tetragonal Cs2KGdHF5 (space group I4mm), (110) facet | ML-r2SCAN | VBM depth below vacuum: 4.29 eV
triclinic Ba2Zr3RuF20 (space group P1), (103) facet | ML-r2SCAN | VBM depth below vacuum: 7.17 eV
monoclinic SnWO4 (space group P2/c), (010) facet | ML-r2SCAN | VBM depth below vacuum: 5.67 eV
orthorhombic NaAgRh2Se2O2 (space group Cmc2_1), (111) facet | ML-r²SCAN+rVV10 | VBM depth below vacuum: 4.66 eV
hexagonal BaAs2O6 (space group P6_3/mcm), (10-12) facet | ML-r2SCAN | VBM depth below vacuum: 6.99 eV
trigonal RbIn3O8 (space group P-3), (0001) facet | ML-r2SCAN | VBM depth below vacuum: 3.90 eV
BaCu2TiS4 (space group I222), (010) surface | ML-r2SCAN | VBM depth below vacuum: 5.37 eV
tetragonal Ce2YPaO8 (space group I-4m2), (112) facet | ML-r2SCAN | VBM depth below vacuum: 6.58 eV
monoclinic ZnGaAl2GeSb5 (space group P2_1), (011) facet | ML-r2SCAN | VBM depth below vacuum: 4.78 eV
Nb2Sb4O11 (space group P-1), (110) surface | ML-r2SCAN | VBM depth below vacuum: 5.92 eV
triclinic Mg3Be4Al2Sb2Te13 (space group P-1), (100) facet | ML-r²SCAN+rVV10 | VBM depth below vacuum: 5.37 eV
Li2CaTe2 (space group P-3m1), (0001) surface | ML-r²SCAN+rVV10 | VBM depth below vacuum: 4.44 eV